Q: What does ML-DFT (r2SCAN) give for NaNbF6 in R-3?
A: The phonon free energy at 298 K is 4 meV per atom.

Task: estimate the ML-DFT (r2SCAN) result for Ag9Ge2BiS10 in Cmmm.
Answer: phonon free energy at 298 K -42 meV per atom

Q: What does ML-DFT (r2SCAN) give for Na2BiSbS4 in P2/m?
A: The phonon free energy at 298 K is -33 meV per atom.

Task: estimate the ML-DFT (r2SCAN) result for Li6ZrF12 in R-3.
Answer: phonon free energy at 298 K 23 meV per atom